Estimated by a model fitted to DFT

{"formula": "film of cubic V(111) on SiC(100) [F-43m]", "xc": "ML-predicted r²SCAN+rVV10", "remark": "this method failed a lab check: work of separation", "ideal work of separation [J m⁻²]": 6.09}
{"formula": "Pmmn Cu3Al(021) on I4/mcm Hf2Ge(211)", "xc": "ML-predicted r²SCAN+rVV10", "ideal work of separation [J m⁻²]": 3.27}
{"formula": "film of cubic Bi2Ru2O7(100) on orthorhombic Nb3B4(001)", "xc": "ML-predicted r²SCAN+rVV10", "ideal work of separation [J m⁻²]": 3.97}
{"formula": "Immm Ti3B4(001) on P63mc AlN(11-20)", "xc": "ML-predicted r²SCAN+rVV10", "remark": "this method failed a lab check: work of separation", "ideal work of separation [J m⁻²]": 2.04}